crystal	symmetry	theory	valence band DOS mass [mₑ]
Ag7SrF12	P-1	ML-r2SCAN+U	8.3
MnTiS4	P2/m	ML-r2SCAN+rVV10	0.81
cupric molybdate (CuMoO4)	P21/c	ML-r2SCAN meta-GGA	9.0
Cs4Sr4PuNpO12	C2/m	ML-r2SCAN meta-GGA	8.0
Tl4LaCr3O8	P2/m	ML-r2SCAN+U	1.64
PbFe(NbO4)2	C2/m	ML-r2SCAN+U	12.8
AgH2As3O9	P-1	ML-r2SCAN meta-GGA	12.7
Mg(H2SO4)2(HSO4)2	P21/c	ML-r2SCAN+rVV10	12.5
Mg3PCl3	Pm	ML-r2SCAN+rVV10	2.23
K2SmCl4F	P4/mmm	ML-r2SCAN+rVV10	4.9
FrK(ClO4)2	R-3m	ML-r2SCAN meta-GGA	20.9
Rb4Tl4SnSeS8	Cc	ML-r2SCAN+rVV10	6.1
Mn5HBrClN3S	P21/c	ML-r2SCAN+rVV10	5.9
GdFeO3-type TbVO3	-	ML-r2SCAN meta-GGA	7.6
Ba5GeO4Cl6	C2/c	ML-r2SCAN meta-GGA	10.5
KRb2FeV2O8	P-3	ML-r2SCAN+U	10.9
MgTiO3	P-1	ML-r2SCAN meta-GGA	7.1
ordered Hf0.5Zr0.5F4	P2/c	ML-r2SCAN+rVV10	11.5
NiTe3(VO4)6	P1	ML-r2SCAN+U	7.1
CsLiAl2Br8	P-3	ML-r2SCAN+rVV10	9.9
C14H30O22S2Zn	P-1	ML-r2SCAN+rVV10	9.4
C10H7Br2NO2	P-1	ML-r2SCAN+rVV10	6.6
C10H20F2CuTi4O10	P-1	ML-r2SCAN+rVV10	11.8
Zr2U4GeO18	Ibca	ML-r2SCAN+rVV10	5.6